ML-r²SCAN predicts that Ti3WGe4Sb2S2 (space group P4mm, #99) has a heat of formation of -0.53 eV atom⁻¹.
ML-HSE gives LiNiPdF6 (space group P4_2nm, #102) an estimated energy gap of 2.48 eV.
ML-HSE predicts that the (10-1) surface of K2BiNi3O8 (space group P21/c) (from the bulk band edges) has an ionisation energy of 5.42 eV.
ML-r2SCAN+rVV10 with HSE06 band edges gives orthorhombic CaCl2(010)/antiferroelectric PbZrO3(001) a VBO (CaCl2 − PbZrO3) of -0.70 eV.
ML-r²SCAN predicts that Ti2TaNi12Ir (space group P-6m2, #187) has an estimated energy gap of 0.00 eV.
ML-r²SCAN gives a-BHfNbOx (B:Hf:Nb = 74:15:11) (remark: a learned potential made the glass) a low-frequency dielectric constant of 6.67.
ML-r2SCAN with hybrid band edges predicts that the Hf0.9Y0.1O1.95/3C-SiC heterojunction (remark: a learned potential made the glass; this method failed a lab check) has a conduction band offset (CBO, Hf0.9Y0.1O1.95 minus 3C-SiC) of 2.48 eV.
ML-r2SCAN+rVV10 with HSE06 band edges gives rhombohedral RbSmO2(0001)/rhombohedral Ba2PCl(0001) (remark: 4f levels left out) a VBO (RbSmO2 − Ba2PCl) of 0.68 eV.
ML-r2SCAN+rVV10 with HSE06 band edges predicts that tetragonal ZnSnP2(110)/cubic CaO(100) has a VBO (ZnSnP2 − CaO) of 1.63 eV.
ML-r²SCAN gives Hf6Zn7 (space group Cm) a modulus of rigidity of 65 GPa.
ML-r²SCAN predicts that ScFe2Bi3 (space group P21/c) has a plasma energy ħω_p of 2.53 eV.
ML-r2SCAN+rVV10 with HSE06 band edges predicts that Si-site P in Al4GeSiTe2 (space group P3m1, #156) (remark: further charges may be stable) has an ε(0/+) − Ev of 1.13 eV.
ML-r²SCAN predicts that RhNS (space group P2_13, #198) has an electron band mass of 1.78 mₑ.
ML-HSE predicts that antisite Cs on the Th sublattice in Cs2SrThSe4 (space group P2/m, #10) (remark: further charges may be stable) has an ε(0/+) − Ev of 0.48 eV.
ML-r2SCAN+rVV10 gives ML HfS2 supported on Os(10-10) an unrelaxed W_sep of 1.88 J m-2.
ML-r²SCAN predicts that the (110) surface of SrCaAgGe (space group F-43m) has a γ_surf of 0.60 J m-2.
ML-HSE gives CuNpCl5 (space group C2/c, #15) an estimated energy gap of 1.86 eV.
ML-r2SCAN with HSE06 band edges predicts that a Li monovacancy in LiAc3Te2O8F2 (space group C2/c, #15) (remark: further charges may be stable) has an ε(-/0) − Ev of 1.09 eV.
ML-r²SCAN predicts that BaCaTi2O6 (space group Fm-3m, #225) has a direction-averaged coefficient of linear thermal expansion (CLTE) at 300 K of 12.2 10⁻⁶/K.
ML-r2SCAN+rVV10 with HSE06 band edges gives Tl(0001) on Hf-ended SrHfO3(010) (orthorhombic perovskite structure) an Ec − EF at the interface of 2.24 eV.
ML-r2SCAN+rVV10 predicts that delafossite PtCoO2(01-12) deposited on cubic CaO(100) (remark: this method failed a lab check) has a work of separation of 0.97 J m-2.
ML-r2SCAN+rVV10 gives the (112) face of Zr3VTe8 (space group C2/m, #12) a γ_surf of 0.33 J m-2.
ML-r2SCAN+rVV10 gives a dilute solid solution of gallium in carbon (C) (space group P6_3/mmc, #194) a heat of solution ΔH_sol from the pure element of 6.91 eV.
ML-r2SCAN+rVV10 gives a-SiB (atomic ratio Si:B = 26:74, density 2.350 g/cm³) (remark: a learned potential made the glass) a formation energy of 0.28 eV atom⁻¹.